## tetragonal Ti₅GaAl₂ (No. 139)
ML-DFT-r2SCAN results
reflectance (633 nm): 54.2 %

## tetragonal RuCu₂Au₅ (No. 139)
ML-DFT-r2SCAN results
reflectance (633 nm): 66.4 %

## ScTaNi2Al2 (C2/m)
ML-DFT-r2SCAN results
reflectance (633 nm): 51.9 %

## monoclinic PrHo₅Ir₄ (No. 12)
ML-DFT-r2SCAN results
reflectance (633 nm): 53.1 %

## tetragonal YLa₃Ag₄ (No. 123)
ML-DFT-r2SCAN results
reflectance (633 nm): 51.7 %

## triclinic Sc₂₄Bi₂Te₂As₉P₃Se₂₀ (No. 1)
ML-DFT-r2SCAN results
reflectance (633 nm): 36.0 %

## tetragonal La₂Pt₄CoP₃ (No. 115)
ML-DFT-r2SCAN results
reflectance (633 nm): 45.2 %

## monoclinic CsC₅ (No. 15)
ML-r²SCAN+rVV10 results
reflectance (633 nm): 44.3 %